Surrogate-model predictions

[estimated HSE06] Si2N2O (Cmc21), Fe on Si's site next to Sr on Si's site: binding energy with pair and constituents neutral = 1.17 eV
[surrogate HSE06] bulk 2H-MoS2, empty S lattice site in the first coordination shell of the Be_i defect: binding energy associated with v_S(-1) + Be_i(+2) → v_S–Be_i(+1) = 1.98 eV